Learned estimates of DFT results (not calculations):

monolayer SnO on Td-MoTe2 was studied in ML-r2SCAN+rVV10 with HSE06 band edges (remark: this method failed a lab check), where its Φ<sub>Bn</sub> equals 2.51 eV.
monolayer MoSSe (S side down) contacted by ZrC(100) was studied in ML-r2SCAN+rVV10 with HSE06 band edges (remark: this method failed a lab check), where its Φ<sub>Bn</sub> equals 0.13 eV.
monolayer Sb<sub>2</sub>Te<sub>3</sub> contacted by Td-MoTe<sub>2</sub> was studied in ML-r2SCAN+rVV10 with HSE06 band edges (remark: this method failed a lab check), where its Φ<sub>Bn</sub> equals 0.32 eV.
monolayer Sb<sub>2</sub>Te<sub>3</sub> contacted by TiSe<sub>2</sub> was studied in ML-r2SCAN+rVV10 with HSE06 band edges (remark: this method failed a lab check), where its Φ<sub>Bn</sub> equals 0.55 eV.
monolayer PtS2 on As(01-12) was studied in ML-r2SCAN+rVV10 with HSE06 band edges (remark: this method failed a lab check), where its Φ<sub>Bn</sub> equals 0.59 eV.
monolayer TiS<sub>3</sub> contacted by Pd(111) was studied in ML-r2SCAN+rVV10 with HSE06 band edges (remark: this method failed a lab check), where its Φ<sub>Bn</sub> equals 0.33 eV.
Within ML-r2SCAN+rVV10 with HSE06 band edges, monolayer SnO contacted by MoSi<sub>2</sub>(110) (remark: this method failed a lab check) is found to have a Φ<sub>Bn</sub> of 1.62 eV.
monolayer GeSe contacted by Cu(100) was studied in ML-r2SCAN+rVV10 with HSE06 band edges (remark: this method failed a lab check), where its Φ<sub>Bn</sub> equals 0.81 eV.